| crystal | space group | system | theory | E_f [eV] |
|---|---|---|---|---|
| ZrReMo3N6 | #227 | neutral Vac_N, at the N-rich extreme | ML-r2SCAN | 0.21 |
| In2TeSe4 | #87 | neutral Vac_Te, at the Te-rich extreme | ML-r²SCAN+rVV10 | 1.70 |
| LaBi2O4Cl | P4/mmm | neutral Bi vacancy, Bi-rich | ML-r2SCAN | 5.93 |
| UW4C4 | P4/m | neutral C vacancy, C-rich | ML-r2SCAN | 1.39 |
| Si5H8 | #12 | neutral Vac_Si, at the Si-rich extreme | ML-r2SCAN | 0.47 |
| Ta2Ru2SeSCl14 | #2 | neutral Vac_Ru, at the Ru-rich extreme | ML-r²SCAN+rVV10 | 3.08 |
| Li3NpMnC3N5O3 | #14 | neutral Vac_Li, at the Li-rich extreme | ML-r2SCAN | 2.98 |
| YMnWO6 | #33 | neutral Vac_Y, at the Y-rich extreme | ML-r²SCAN+U | 11.13 |
| MgBe3Te4 | #121 | neutral Vac_Te, at the Te-rich extreme | ML-r²SCAN+rVV10 | 4.11 |
| MgAg2Cd | #225 | neutral Vac_Ag, at the Ag-rich extreme | ML-r2SCAN | 0.47 |
| C4H4O4Pb | P-3m1 | neutral O vacancy, O-rich | ML-HSE06 | 3.79 |
| SrCa7In16O32 | #215 | neutral Vac_O, at the O-rich extreme | ML-HSE06 | 4.21 |
| BiGa4Pd8 | #12 | neutral Vac_Pd, at the Pd-rich extreme | ML-r2SCAN | 0.86 |
| V4B3N | #63 | neutral Va_N, at the N-rich extreme | ML-r2SCAN | 2.74 |
| Sc3Ga4Al7 | #12 | neutral Vac_Sc, at the Sc-rich extreme | ML-r2SCAN | 2.01 |
| Al4GaC2Cd | #187 | neutral Vac_Ga, at the Ga-rich extreme | ML-r2SCAN | 1.05 |
| Yb5Pt2 | C2/c | neutral Pt vacancy, Pt-rich | ML-r2SCAN | 3.17 |
| Ti3Pt | Pm-3n | neutral Pt vacancy, Pt-rich | ML-r2SCAN | 5.56 |
| Sr2AgAu3Sb4 | #115 | neutral Vac_Au, at the Au-rich extreme | ML-r²SCAN+rVV10 | 0.42 |
| β-cadmium monouranate | - | neutral Vac_O, at the O-rich extreme | ML-r2SCAN | 3.85 |
| NiPt7 | #225 | neutral Vac_Ni, at the Ni-rich extreme | ML-r2SCAN | 0.59 |
| YLi2ScTe4 | P2/m | neutral Li vacancy, Li-rich | ML-r²SCAN+rVV10 | 2.10 |
| niobium subnitride | #162 | neutral Vac_N, at the N-rich extreme | ML-r2SCAN | 3.57 |
| InNF | #166 | neutral Vac_N, at the N-rich extreme | ML-r2SCAN | 1.27 |